Machine-learning estimates, not calculations

When the C–vacancy pair moving on the Hf sublattice in polar orthorhombic HfO2 (4- charge state) is calculated with ML-HSE06, the migration barrier is 3.09 eV.

We ran ML-predicted r2SCAN on In migration by the vacancy mechanism in SiC in P63mc (4H, on C's site, paired with a vacancy of C, charge -2) and found that its migration barrier is 4.42 eV.

We ran ML-HSE06 on the N–Fe complex (N_Si–Fe_i) in Si (remark: shallow levels aren't counted) and found that its (0/-1) charge transition level above the VBM is 1.1 eV.